{"formula": "BaMgPdO3", "sg": "Cmcm", "xc": "ML-r²SCAN", "birefringence": 0.301}
{"formula": "Cs3KCe2S4Cl4", "sg": "I4/mmm", "xc": "ML-r2SCAN+rVV10 shifted to the HSE06 gap", "energy at which direct absorption first reaches 1 per micrometre [eV]": 2.00}
{"formula": "YF3", "sg": "Pnma", "xc": "ML-r²SCAN", "averaged LO-phonon energy ELO [meV]": 57.8}
{"formula": "InGa2Co3Te9", "sg": "P-3m1", "xc": "ML-r2SCAN+rVV10", "remark": "probably metallic, and in good metals electrons carry most of the heat", "κph,min [W/m-K]": 0.482}